Compound	Functional	Remark	Result
AlAs–Si1−xGex (x = 0.34375) heterointerface grown on Si0.3125Ge0.6875(001)	ML-HSE06 + SOC	this method failed a lab check	electron barrier from the first layer into the second -0.3 eV
PtC in the zinc-blende structure	ML-r2SCAN	-	estimated band gap 0.0 eV